At the ML-r²SCAN level, the (31-42) surface of PdTa11C12 (R32) shows a surface energy of 1.68 J/m².
According to ML-r²SCAN, the (100) surface of BiRh3O6 (Cmmm) has a surface energy of 1.04 J/m².
According to an ML model of a dielectric-dependent hybrid + spin-orbit coupling, the SrSnO3/AgSbO3 heterojunction, (001) orientation, at the in-plane lattice constant of LSAT (remark: this method failed a lab check) has a hole barrier from the first layer into the second of -1.31 eV.
At the ML-r2SCAN+U level, CuB2O4 (Pbam) shows a shear modulus of 82 GPa.
According to ML-HSE06, C8H7SnN3O2S2 (P-1) has an estimated band gap of 2.86 eV.
At the ML-r2SCAN with HSE06 band edges level, Mo on As's site in Ba3(BO3)As (P63/mmc) (remark: further charges may be stable) shows a transition level above valence band (+1/0) of 1.04 eV.
At the ML-HSE06 + spin-orbit coupling level, the MgSe/Hg0.25Cd0.625Mg0.125Te heterojunction, (001) orientation, at the in-plane lattice constant of CdTe (remark: this method failed a lab check) shows a hole barrier from the first layer into the second of -1.24 eV.
At the ML-GW (G0W0@r2SCAN) level, Cs2ThTe2I10Br4 (I4/mmm) shows an estimated band gap of 2.57 eV.
According to ML-r2SCAN+U, KCrTeO6 (P2_1/c) has a mean electron mass of 20.3 electron masses.
At the ML-r2SCAN+rVV10 level, B22P3S4 (R-3m) shows a hole mass of 1.13 m_e.
According to ML-r²SCAN, Sr2ZnSn2Pd (P4_2/mcm) has a bulk modulus of 48.9 GPa.
According to ML-HSE06, AcLaCePuO7 (P2_1/m) has an electronic permittivity of 4.52.